Predictions of a model fitted to DFT:

ML-DFT (r2SCAN) predicts that AuAlSe2 (Cmc21) has a CBM effective mass of 0.4 m_e.